Estimates, from a fitted model

# ML-estimated zero-frequency dielectric constant; ML-estimated energy of formation [eV/atom]; ML-estimated high-frequency dielectric constant; ML-estimated thermal conductivity [W/(m K)]
Rb2ZrV2O8, 15.4, -2.76, 3.40, 1.88
barium zinc fluoride Ba3Zn2F10, 12.7, -3.59, 2.31, 1.87
SrGeTi2O6, 211, -2.97, 5.6, 2.08
Ca2FeSi2S7, 10.4, -1.36, 4.94, 1.39
Na3Sc5MnCoO12, 15.5, -2.99, 4.10, 3.02
Zn2GaNO2, 9.2, -1.43, 4.05, 12.9
ytterbium zirconium tantalum oxide YbZrTaO6, 23.2, -3.59, 4.22, 3.59
yttrium copper palladium oxide Y2CuPdO6, 13.3, -2.34, 5.4, 3.63
NaTiAsSe5 (Pna2_1), 21.8, -0.76, 8.5, 0.78
Ba4ErB3O10, 11.6, -3.22, 3.14, 1.57
manganese nickel sulfide MnNiS2, 16.9, -0.75, 10.3, 3.32
CaNd2Si2O8, 12.7, -3.58, 3.37, 1.79
Pb2SrSi2O7, 17.6, -2.56, 3.64, 1.32
neodymium manganese nickel oxide Nd2MnNiO6, 18.5, -2.81, 5.5, 2.83
BiCr3(AlO3)4, 22.4, -2.74, 4.74, 3.51
aluminum germanide Al0.02Ge0.98, 17.0, -0.01, 16.7, 14.5
BaMg(SiO3)2, 8.6, -3.32, 2.73, 2.54
MnO6PbSe, 23.1, -1.28, 5.1, 2.36
bismuth iron cobalt oxide Bi2FeCoO6 (P2_1/c), 30.8, -1.38, 6.1, 2.58
Te0.96Se0.04, 42.8, -0.02, 24.9, 1.35
Ba3CaTl2V10O30, 13.0, -2.54, 3.93, 1.54
Y4N2S3, 15.1, -2.22, 5.7, 4.14
Sr0.15Mg1.65Fe0.22SiO4 (Pnma), 7.5, -3.11, 2.70, 3.62
Cs6Tb4Cd3O12, 14.5, -2.39, 3.73, 1.31